Neural-network predictions for real and hypothetical materials (not simulated directly):

With ML-r2SCAN+rVV10, we obtain for the (1 0 0) surface of La2ZnFeSnSb2S9 (space group Cmc21) a surface energy of 0.6 J/m². With ML-DFT-r2SCAN, we obtain for Ca8Zn3CuSi6Ge2 (space group P4/mmm) a phonon-limited resistivity at 300 K of 43 μΩ cm. Calculations on Pd33Se4 (space group R-3) with ML-r2SCAN+rVV10 yield a plasma frequency of 2.4 eV. With ML-r2SCAN with HSE06 band edges, we obtain for O vacancy in Sr3TeO6 (space group R-3) (remark: further charges may be stable) a transition level above valence band (+1/0) of 2.3 eV. Calculations on a-SiLaSrOxNy (Si:La:Sr = 56:23:21, O:N = 60:40) with ML-DFT-r2SCAN (remark: a learned potential made the glass) yield a formation energy of -2.4 eV/atom. With ML-DFT-r2SCAN, we obtain for BaSPd10 (space group Pmmm) a plasma frequency of 3.4 eV. Calculations on Mg2(SO4)S (space group P-1) with ML-r2SCAN+rVV10 yield an electron effective mass of 1.0 electron masses. With ML-r2SCAN+rVV10, we obtain for the OsP2(101)/AlAs(100) interface (remark: this method failed a lab check) a work of separation of 2.1 J/m². With ML-DFT-r2SCAN, we obtain for the (0 1 0) surface of NaTbSi2O6 (space group P-1) (remark: 4f levels left out) an ionization energy of 6.4 eV. Calculations on Sc3C6O6N2H14 (space group P21212) with ML-HSE06+D3 yield a formation energy of -1.0 eV per atom. Calculations on Sr2NiIn (space group P3121) with ML-r2SCAN+rVV10 yield a formation energy of -0.2 eV per atom. Calculations on ScRe2C2 (space group P-3m1) with ML-DFT-r2SCAN yield a plasma frequency of 4.4 eV. With ML-DFT-r2SCAN, we obtain for amorphous Hf83Sr17 oxide (remark: a learned potential made the glass) a static dielectric constant of 18. With ML-DFT-r2SCAN, we obtain for the (10-10) surface of Sm2O2S (space group P-3m1) (from the bulk band edges) (remark: 4f levels left out) an ionization energy of 6.2 eV. With ML-DFT-r2SCAN, we obtain for the neutral point defect V(N) in N2Ir2Be (space group C2/c) (N-rich) a formation energy of 1.0 eV. Calculations on Hf3TaNi2 (space group P4mm) with ML-DFT-r2SCAN yield a plasma frequency of 4.1 eV. With ML-DFT-HSE06, we obtain for Ag8TiSe6 (space group Pmn21) an electronic permittivity of 9. With ML-DFT-r2SCAN, we obtain for TiRu in contact with Si(110) an interface energy of 0.8 J/m². With ML-DFT-r2SCAN, we obtain for oxygen in copper at 650 K a free energy of segregation to grain boundaries of -0.8 eV. Calculations on Ag vacancy (V(Ag)) diffusion in Be2Si5Ag10Hg3S20 (space group Pmn21) (ion charge: 1, path: the easiest) with ML-HSE06 on a learned potential's paths yield a migration barrier of 0.4 eV. With ML-HSE06+D3, we obtain for Mo3ReAsTe7 (space group Pm) a predicted band gap of 0.5 eV. Calculations on Zr3Se2 (space group I4/mmm) with ML-DFT-HSE06 yield a predicted band gap of 0.0 eV. With ML-r2SCAN, quasi-harmonic to first order, we obtain for CdSi18Ag2Sn36Sb18 (space group P-42m) a mean linear thermal expansion at 300 K by r2SCAN of 6 10⁻⁶/K. Calculations on the (0 0 1) surface of Sc2TiO5 (space group P21/m) with ML-DFT-r2SCAN yield an ionization energy of 6.5 eV. With ML-r2SCAN+rVV10 with HSE06 band edges, we obtain for monolayer arsenene on 1T-TaSe2 (remark: this method failed a lab check) an electron barrier of 1.3 eV. Calculations on EuCoSi4Ni2O13 (space group C2/c) with ML-r2SCAN+U and HSE06 yield an electronic permittivity of 3.5. With ML-r2SCAN+rVV10, we obtain for R32 Ni3Se2(01-12) on I-42d CuGaS2(110) (remark: this method failed a lab check) a work of separation of 0.7 J/m². Calculations on In0.9375Ga0.0625As/In0.1875Ga0.8125As0.25P0.75 on InP(110) with ML-HSE06 + spin-orbit coupling (remark: this method failed a lab check) yield a hole barrier from the first layer into the second of 0.3 eV. With ML-r2SCAN and r2SCAN+rVV10, we obtain for Al5AsP4 (space group Cmc21) a static dielectric constant of 10. With ML-DFT-r2SCAN, we obtain for Mn2Cu5Ag5Pt12 (space group P4/mmm) a predicted band gap of 0.0 eV. Calculations on amorphous Mg72Al21Sc7 oxide with ML-DFT-r2SCAN (remark: a learned potential made the glass) yield a formation energy of -2.9 eV/atom. With ML-r2SCAN+U, we obtain for the (010) surface of CaSiP2 (space group Cmcm) a surface energy of 0.6 J/m².